# Approximate values from a learned model for known or invented materials (not calculations)

compound	symmetry	system	method	remark	result
Cd1 Se2 Zn1	Cm, monoclinic	interstitial Se, in the growth limit that most favours this defect	ML-r2SCAN+rVV10 with HSE06 band edges	further charges may be stable	formation energy with the Fermi level at midgap 1.69 eV
Os2Si3	Pbcn	Ti on Si's site, in the growth that favours it most	ML-r2SCAN with HSE06 band edges	further charges may be stable	formation energy with the Fermi level at midgap 1.44 eV
NiZnO2	P3m1	O vacancy, in the growth that favours it most	ML-r2SCAN with HSE06 band edges	further charges may be stable	formation energy with the Fermi level at midgap 0.89 eV
Bi1 In3 S4	Cc, monoclinic	H in an interstitial position	an ML model of the study of a defect (r2SCAN+rVV10, against HSE06's band edges)	further charges may be stable	ΔEf of the defect at midgap under optimal growth conditions for its formation 0.49 eV
Li2ZnSnTe4	I-4	Ag on Zn's site, in the growth that favours it most	ML-r2SCAN+rVV10 with HSE06 band edges	further charges may be stable	formation energy with the Fermi level at midgap 0.29 eV
tungsten diselenide (WSe2)	R3m, rhombohedral	Ta substitutional on W, in the growth limit that most favours this defect	ML-r2SCAN+rVV10 with HSE06 band edges	further charges may be stable	formation energy with the Fermi level at midgap -0.59 eV
double perovskite Sr2DyNbO6	-	Li substitutional on Sr, in the growth limit that most favours this defect	ML-r2SCAN with HSE06 band edges	further charges may be stable	formation energy with the Fermi level at midgap 0.78 eV
Co1 Mo6 S8 Zn1	P1, triclinic	S on the Zn site, in the growth limit that most favours this defect	ML-r2SCAN+rVV10 with HSE06 band edges	further charges may be stable	formation energy with the Fermi level at midgap 1.57 eV
Ga3 In1 Sb4	P-43m, cubic	Na in an interstitial position	an ML model of the study of a defect (r2SCAN+rVV10, against HSE06's band edges)	further charges may be stable	ΔEf of the defect at midgap under optimal growth conditions for its formation 0.75 eV
Ge1 K1 N1 O5	C2/c, monoclinic	N on the K site, in the growth limit that most favours this defect	ML-r2SCAN with HSE06 band edges	further charges may be stable	formation energy with the Fermi level at midgap 3.35 eV
GdOF	R-3m	Gd vacancy, in the growth that favours it most	ML-r2SCAN with HSE06 band edges	further charges may be stable	formation energy with the Fermi level at midgap 1.88 eV
Mg1 Se2 Zn1	Cm, monoclinic	Pr substitutional on Zn, in the growth limit that most favours this defect	ML-r2SCAN+rVV10 with HSE06 band edges	further charges may be stable	formation energy with the Fermi level at midgap 1.26 eV